Values estimated by a neural network for known or invented materials

Crystal & Symmetry & Theory & Result \\
\hline
L12 Fe₃Ge & - & ML-DFT (r2SCAN) & mean linear CTE at 300 K 12.5 ppm/K \\
Ag₄ZrSe₄ & I4̄2m & ML-r2SCAN+rVV10 & mean linear CTE at 300 K 8.8 ppm/K \\
KRbNb₆O₁₆ & R32 & ML-r2SCAN, quasi-harmonic to first order & average linear CTE at 300 K (r2SCAN) 6.2 ppm/K \\
BaHf(InO₃)₂ & R3̄c & ML-DFT (r2SCAN) & mean linear CTE at 300 K 6.0 ppm/K \\
TcNi2AgAu & Pmm2 & ML-r2SCAN, quasi-harmonic to first order & average linear CTE at 300 K (r2SCAN) 12.9 ppm/K \\
TiRu₃ & I4/m & ML-DFT (r2SCAN) & mean linear CTE at 300 K 7.5 ppm/K \\
Ca₃Ge₂S₂ & R3̄m & ML-DFT (r2SCAN) & mean linear CTE at 300 K 14.2 ppm/K \\
HfTaPS & I4/m & ML-r2SCAN+rVV10 & mean linear CTE at 300 K 6.8 ppm/K \\
CaZr₃O₈ & P2₁/m & ML-r2SCAN, quasi-harmonic to first order & average linear CTE at 300 K (r2SCAN) 7.6 ppm/K \\
CaYAl₄Ga₆ & P1 & ML-DFT (r2SCAN) & mean linear CTE at 300 K 17.8 ppm/K \\
Mg2W3 & Pnnm & ML-DFT (r2SCAN) & mean linear CTE at 300 K 9.0 ppm/K \\
Al₅BiP₄ & Pca2₁ & ML-r2SCAN+rVV10, quasi-harmonic to first order & average linear CTE at 300 K (r2SCAN) 4.5 ppm/K \\